Task: estimate the ML-r2SCAN+rVV10 result for HfSiS(001) (P4/nmm) on AlInP₂(100) (P-4m2) [zincblende (110)], lattice match 2 (remark: this method failed a lab check).
Answer: ideal work of separation (W_sep) 0.29 J m⁻²